| Compound | Space group | Functional | Volume-normalized absorption cross section of a small nanosphere in water (700–1350 nm) [μm²/μm³] |
|---|---|---|---|
| Ca1 Ga2 Sr2 | P4/mbm, no. 127 | ML-DFT (r2SCAN) | 6.65 |
| YCo2Ge2 | C2/c | ML-DFT (r2SCAN) | 6.02 |
| Mn1 Zr8 | I4/mmm, no. 139 | ML-DFT (r2SCAN) | 4.37 |
| Ni6 Sn1 Zn1 | P-6m2, no. 187 | ML-DFT (r2SCAN) | 3.71 |
| C1 I1 Sc1 | C2/m, no. 12 | ML-r²SCAN+rVV10 | 12.4 |
| Ag1 Ga2 Ni1 Rh4 | P4/mmm, no. 123 | ML-DFT (r2SCAN) | 4.39 |
| As1 Co1 V1 | P-62m, no. 189 | ML-DFT (r2SCAN) | 3.71 |
| Hf5 Mg1 Se6 | C2/m, no. 12 | ML-DFT (r2SCAN) | 6.90 |
| Dy2RhAs2 | P63/mmc | ML-DFT (r2SCAN) | 7.90 |
| Ca1 Cu3 Ni2 | P6/mmm, no. 191 | ML-DFT (r2SCAN) | 5.87 |
| Ca4YBa5 | P4/mmm | ML-DFT (r2SCAN) | 8.35 |
| Ga9 In3 Sn2 | Immm, no. 71 | ML-DFT (r2SCAN) | 1.25 |